Estimates for ideal, clean interfaces

We ran surrogate r2SCAN+rVV10 on TaNi$_2$ (110)/CoSi$_2$ (110) and found that its work of interfacial separation is 4.47 J m-2.
We ran surrogate r2SCAN+rVV10 on LaMg (100)/Ta$_2$AlC (0001) and found that its work of interfacial separation is 2.87 J m-2.
When I4/mcm V5Si3(101) on Im-3m Ta(111) is calculated with surrogate r2SCAN+rVV10, the work of interfacial separation is 4.62 J m-2.
We ran surrogate r2SCAN+rVV10 on Nb$_3$S$_4$ (10$\bar{1}$0)/CaO$_2$ (001) (remark: this method failed a lab check: work of separation) and found that its work of interfacial separation is 3.04 J m-2.
When Fm-3m Na2Se(111) on Cmc21 Zn2PN3(100) is calculated with surrogate r2SCAN+rVV10, the work of interfacial separation is 0.69 J m-2.
When Nb (110) on a Mg-ended KMgF$_3$ (001) (cubic perovskite structure) substrate is calculated with surrogate r2SCAN+rVV10 (remark: this method failed a lab check: a work of adhesion's change between two substrates), the work of separation (WoS) is 0.61 J m-2.
When Fd-3m PrPt2(111) on Fddd RuAl2(001) is calculated with surrogate r2SCAN+rVV10 (remark: this method failed a lab check: work of separation), the work of interfacial separation is 3.06 J m-2.
When Pbcn FeAl3Si2(001) on P42/mnm FeGa3(101) is calculated with surrogate r2SCAN+rVV10 (remark: this method failed a lab check: work of separation), the work of interfacial separation is 2.76 J m-2.